Calculated results with some random noise added

At the approximate HSE06 hybrid DFT level, tungsten diffusing interstitially in ordered zinc-blende In0.5Ga0.5As (2+ charge state, unpaired electrons: 2) (remark: The search reached its limit of time before it had tried every likely hop, so a lower path is likelier than usual; If the spin changes on the way, to 4 unpaired electrons, the barrier in HSE06 could be as low as 0.90 eV) shows a 2D migration barrier in the (0 0 1) plane of 1.12 eV. According to approximate r2SCAN meta-GGA, V_O-mediated S_O diffusion in α-quartz SiO2 (neutral charge state) (remark: At the highest saddle the closed shell isn't the lowest electronic state) has a migration energy along [0 0 1] of 5.24 eV. According to approximate r2SCAN meta-GGA, phosphorus diffusing interstitially in corundum Al2O3 (1- charge state) has an energy barrier for three-dimensional migration of 1.37 eV. At the approximate r2SCAN meta-GGA level, F migration by the interstitial mechanism in SiC (P63mc) (4H, charge -1) shows a 2D migration barrier in the (0 0 1) plane of 2.09 eV. According to approximate r2SCAN meta-GGA, O migration by the interstitial mechanism in ZrN (Fm-3m) (rock-salt) has an energy barrier for three-dimensional migration of 2.53 eV. At the approximate r2SCAN meta-GGA level, V_Se-mediated S_Se diffusion in bulk 2H-WSe2 (neutral charge state) shows a 2D migration barrier in the (0 0 1) plane of 3.46 eV. At the approximate r2SCAN meta-GGA level, fluorine diffusing interstitially in tetragonal ZrO2 (1- charge state) (remark: With this defect the whole of the smaller supercell can distort from the tetragonal structure, and fall in r2SCAN by 0.4 eV) shows an energy barrier for three-dimensional migration of 1.67 eV. At the approximate r2SCAN meta-GGA level, oxygen diffusing interstitially in zinc-blende AlAs (neutral charge state) (remark: The program warned of excitonic_instability at the lowest form or on the highest hop, so an electronic state may not be the lowest) shows an energy barrier for three-dimensional migration of 1.56 eV. According to approximate HSE06 hybrid DFT, V_Zn-mediated Sc_Zn diffusion in zinc-blende ZnSe (1- charge state) has an energy barrier for three-dimensional migration of 1.35 eV. At the approximate r2SCAN meta-GGA level, V_Rh-mediated Ru_Rh diffusion in fcc Rh shows an energy barrier for three-dimensional migration of 2.02 eV. At the approximate HSE06 hybrid DFT level, hydrogen diffusing interstitially in bixbyite Sc2O3 (1- charge state) shows an energy barrier for three-dimensional migration of 1.71 eV. According to approximate HSE06 hybrid DFT, lithium diffusing interstitially in fluorite-type CaF2 (1+ charge state) has an energy barrier for three-dimensional migration of 1.04 eV. At the approximate r2SCAN meta-GGA level, Fe migration by the interstitial mechanism in LiTaO3 (R3c) (rhombohedral, charge +3, unpaired electrons: 5) (remark: If the spin changes on the way, to 3 unpaired electrons, the barrier in r2SCAN could be as low as 2.51 eV) shows an energy barrier for three-dimensional migration of 2.9 eV. According to approximate r2SCAN meta-GGA, magnesium diffusing interstitially in monoclinic HfO2 (2+ charge state) has a 2D migration barrier in the (-1 0 2) plane of 3 eV. At the approximate r2SCAN meta-GGA level, V_Cd-mediated Al_Cd diffusion in zinc-blende CdTe (1- charge state) shows an energy barrier for three-dimensional migration of 1.32 eV. At the approximate HSE06 hybrid DFT level, germanium diffusing interstitially in zinc-blende GaP (2+ charge state) shows an energy barrier for three-dimensional migration of 1.36 eV.